# Estimates from a network trained on simulations for known or invented materials

Q: What does ML-G0W0 with spin-orbit coupling give for cubic ZrSnSe2S2 [#215]?
A: The estimated E_gap is 1.27 eV.

Q: What does ML-hybrid DFT (HSE06) give for hexagonal CaRhTe (calcium rhodium telluride) [#194]?
A: The estimated E_gap is 0.00 eV.

Task: estimate the ML-hybrid DFT (HSE06) result for NaAcMo2O8 [P-3m1].
Answer: estimated E_gap 5.77 eV

Q: What does ML-GW (G0W0 from r²SCAN) give for orthorhombic barium metaborate (BaB2O4) [#60]?
A: The estimated E_gap is 8.02 eV.

Q: What does ML-hybrid DFT (HSE06) give for Ce(CN2)Br [P21/m]?
A: The estimated E_gap is 3.95 eV.

Q: What does ML-hybrid DFT (HSE06) give for tetragonal intermetallic Ta2MnGaPd4 [#129]?
A: The estimated E_gap is 0.00 eV.

Task: estimate the ML-hybrid DFT (HSE06) result for monoclinic ScIn3C3 (scandium indium carbide) [#12].
Answer: estimated E_gap 0.00 eV

Task: estimate the ML-HSE06 with spin-orbit coupling result for monoclinic HgBiAs (mercury bismuth arsenide) [#12].
Answer: estimated E_gap 0.00 eV

Task: estimate the ML-hybrid DFT (HSE06) result for tetragonal Sc2RuC2 (scandium ruthenium carbide) [#127].
Answer: estimated E_gap 0.00 eV

Q: What does ML-hybrid DFT (HSE06) give for YSiHIF3 [Pm]?
A: The estimated E_gap is 3.06 eV.

Task: estimate the ML-DD-RSH-CAM with spin-orbit coupling result for orthorhombic Cs2Li2AgGaSe4 [#21].
Answer: estimated E_gap 3.66 eV

Q: What does ML-hybrid DFT (HSE06) give for orthorhombic MnSn2S3 (manganese tin sulfide) [#62]?
A: The estimated E_gap is 1.28 eV.

Q: What does ML-hybrid DFT (HSE06) give for monoclinic BaYAl3O7 (barium yttrium aluminum oxide) [#4]?
A: The estimated E_gap is 5.93 eV.

Task: estimate the ML-hybrid DFT (HSE06) result for rhombohedral Zn3In2Te3S3 [#146].
Answer: estimated E_gap 1.89 eV

Q: What does ML-hybrid DFT (HSE06) give for Al7IrW12O48 [P1]?
A: The estimated E_gap is 3.48 eV.

Task: estimate the ML-HSE06+D3 result for tetragonal CsMgAs (cesium magnesium arsenide) [#129].
Answer: estimated E_gap 1.76 eV